formula & symmetry & theory & result \\
\hline
GaCoPt3Au8 & P-3m1 & ML-r²SCAN & ω$_p$ 5.1 eV \\
Ac$_2$Cu$_3$ & Cmce & ML-r²SCAN & shear modulus 14 GPa \\